formula, space group, system, theory, remark, result
tetragonal SrRuAl2Ga, P4/mmm, -, ML-r2SCAN, -, maximum plasma energy ħω_p 3.30 eV
tetragonal VRe5Cr4, P4/mmm, -, ML-r2SCAN, -, imaginary part of the dielectric function at 633 nm 33.8
monoclinic Ac8MgCrGe9, Cm, -, ML-r2SCAN, "probably metallic, and in good metals electrons carry most of the heat", minimum lattice thermal conductivity 0.472 W/(m K)
rhombohedral RbPbVO4, R-3m, -, ML-HSE06, -, sub-gap reflectivity R 0.096
orthorhombic Ti2NiO4, Imma, at 300 K, ML-r2SCAN+U, -, percentage of lattice thermal conductivity from wave-like tunnelling 3.4
trigonal Ta3Ge5Mo5Rh2O30, P3m1, -, ML-r2SCAN, -, bandwidth of the spin-wave dispersion 135 meV
rhombohedral ZnNi2V2O8, R-3, -, ML-r2SCAN, -, specific heat capacity at constant volume cV (T = 298 K) 0.585 J/(g K)
Cs2RbAsF6, Fm-3m, -, ML-r2SCAN, -, gap to the next-higher conduction band 0.20 eV
trigonal Sc4SbTe3, P-3m1, -, ML-PBEsol, -, magnetization M 0.000 μB per atom
Ba2Cu4SnSb3, P-4m2, -, ML-r2SCAN, -, fraction of incident sunlight absorbed by an opaque specimen 49.1 %
orthorhombic CoPSe, Pmn2_1, "V_Se^0, Se-rich", ML-r2SCAN, -, ΔM_net -0.01 Bohr magnetons
hexagonal GaSb, P6_3mc, "H_i, in the growth that favours it most", ML-r2SCAN+rVV10 with HSE06 band edges, further charges may be stable, formation energy at the VBM for charge state -1 2.21 eV
triclinic Zr2Nb14N15O7F9, P-1, -, ML-r2SCAN, -, transverse sound velocity 3.42 km s⁻¹
hexagonal LuRu3B2, P6/mmm, -, ML-r2SCAN, "probably metallic, and in good metals electrons carry most of the heat", minimum lattice thermal conductivity 1.28 W/(m K)
monoclinic RaNi(SO4)2, C2, -, ML-r2SCAN+U shifted to the HSE06 gap, -, zero-frequency electronic refractive index 1.62
orthorhombic TaFe3CoP3, Pmm2, -, ML-r2SCAN, -, electronic DOS at the Fermi energy 0.366 per eV per atom
trigonal LiBaCrF6, P-31c, -, ML-r2SCAN+U, -, highest phonon frequency ω_max 612 cm^-1
C5H4Br2Cu3S3, P21/m, -, ML-r2SCAN+rVV10, -, pressure coefficient of the band gap dE_g/dP 1 meV/GPa
(130)-oriented orthorhombic PbCoOS surface, Cmcm, -, ML-r2SCAN, -, mean in-plane tensile surface stress 0.27 N/m
Fe2Ni9Sn4, I4/mmm, -, ML-r2SCAN, -, energy of formation including the spin-orbit interaction -0.07 eV atom⁻¹
monoclinic Na3Al(PO4)2, C2/m, "V_Na^0, Na-rich", ML-r2SCAN, -, E_f (unrelaxed) 5.2 eV
rhombohedral B2TiTeO6, R3, -, ML-r2SCAN shifted to the HSE06 gap, -, optical constant n at 589 nm 2.20
orthorhombic LaZr2, Cmcm, -, ML-r2SCAN, -, interband ε2 at 1.5 eV 37.3
RaCuMg30O32, P4/mmm, -, ML-r2SCAN, -, ΘD from the first moment of the phonon DOS 736 K
trigonal PbSb2B6N6Te, P3, -, ML-r2SCAN, -, estimated change in the smallest direct energy gap per unit volumetric strain 0.87 eV
Cs2CdMnO4, I-4, -, ML-r2SCAN+U shifted to the HSE06 gap, -, long-wavelength birefringence 0.092
Y15NbAl9Ni6Ru8, I-4m2, -, ML-r2SCAN, -, square root of the mean-square Fermi velocity 2.05 ×10⁵ m/s
Sc5Pd8Se2S5, P-6m2, -, ML-r2SCAN, -, optical reflectivity R at 450 nm 41.6 %
orthorhombic La7ScCo4Sb12, Immm, -, ML-r2SCAN, -, optical reflectivity R at 450 nm 43.5 %
monoclinic CaCrRuP2, C2/m, -, ML-r2SCAN, -, magnetization M 0.001 μB per atom
cubic TaMnNiIn, F-43m, -, ML-r2SCAN, -, widest phononic band gap 4 cm^-1
Ba2ZnC6O6N6, R-3, -, ML-r2SCAN, -, ν of the strongest IR band 1470 cm^-1